Q: What does ML-r2SCAN with HSE06 band edges give for the ZrGa/c-BN (110) interface (remark: this method failed a lab check)?
A: The Ec − EF at the interface is 2.9 eV.

Q: What does ML-r2SCAN with HSE06 band edges give for the ScPd₂Ga/GaN (101̄0) interface (remark: this method failed a lab check)?
A: The Ec − EF at the interface is 0.8 eV.

Q: What does ML-r2SCAN with HSE06 band edges give for the LaH₂/InGaP₂ (110) interface (remark: this method failed a lab check)?
A: The Ec − EF at the interface is 0.6 eV.

Q: What does ML-r2SCAN with HSE06 band edges give for the Ni₂B/AlP (001) interface (remark: this method failed a lab check)?
A: The Ec − EF at the interface is 0.8 eV.

Task: estimate the ML-r2SCAN with HSE06 band edges result for the V₂C/O-terminated diamond (001) interface (remark: this method failed a lab check).
Answer: Ec − EF at the interface 3.3 eV

Task: estimate the ML-r2SCAN with HSE06 band edges result for the TaB₂/α-Ga₂O₃ (0001) interface (remark: this method failed a lab check).
Answer: Ec − EF at the interface 0.5 eV

Q: What does ML-r2SCAN with HSE06 band edges give for MoRh3 on β-Ga2O3(100) (remark: this method failed a lab check)?
A: The Ec − EF at the interface is 0.6 eV.

Q: What does ML-r2SCAN with HSE06 band edges give for the VRh/InAs (110) interface (remark: this method failed a lab check)?
A: The Ec − EF at the interface is -0.4 eV.

Q: What does ML-r2SCAN with HSE06 band edges give for the Nb₃Pt/ZnO (0001) interface (remark: this method failed a lab check)?
A: The Ec − EF at the interface is -0.7 eV.

Task: estimate the ML-r2SCAN with HSE06 band edges result for the TaRh₃/diamond (111) interface (remark: this method failed a lab check).
Answer: Ec − EF at the interface 4.3 eV

Task: estimate the ML-r2SCAN with HSE06 band edges result for the AuCu/InAlAs₂ (110) interface (remark: this method failed a lab check).
Answer: Ec − EF at the interface 0.7 eV

Task: estimate the ML-r2SCAN with HSE06 band edges result for the RhGe/BeTe (001) interface (remark: this method failed a lab check).
Answer: Ec − EF at the interface 2.0 eV

Q: What does ML-r2SCAN with HSE06 band edges give for the V₃Ir/β-Ga₂O₃ (2̄01) interface (remark: this method failed a lab check)?
A: The Ec − EF at the interface is -0.1 eV.

Task: estimate the ML-r2SCAN with HSE06 band edges result for the Y₂Au/GaN (101̄0) interface (remark: this method failed a lab check).
Answer: Ec − EF at the interface 0.9 eV

Q: What does ML-r2SCAN with HSE06 band edges give for the ErH₂/AlGaN₂ (101̄0) interface (remark: this method failed a lab check; 4f levels left out)?
A: The Ec − EF at the interface is 1.5 eV.

Q: What does ML-r2SCAN with HSE06 band edges give for the WC/Si (001) interface, with interfacial Sc (remark: this method failed a lab check)?
A: The Ec − EF at the interface is 0.4 eV.